Estimates for ideal, clean interfaces

{"compound": "P21/m V2O5(001) on Cmc21 Ag2GeS3(100)", "method": "surrogate r²SCAN+rVV10", "work of separation (WoS) [J/m^2]": 0.2}
{"compound": "cubic SrZrO₃(100) covered by rhombohedral Bi(011̄5)", "method": "surrogate r²SCAN+rVV10", "remark": "this method failed a lab check: work of separation", "work of separation (WoS) [J/m^2]": 0.5}
{"compound": "hexagonal NbN(101̄1) covered by L12 NbRh₃(100)", "method": "surrogate r²SCAN+rVV10", "work of separation (WoS) [J/m^2]": 4.6}
{"compound": "monoclinic YTaO₄(001) covered by L12 VRh₃(110)", "method": "surrogate r²SCAN+rVV10", "remark": "this method failed a lab check: work of separation", "work of separation (WoS) [J/m^2]": 1.6}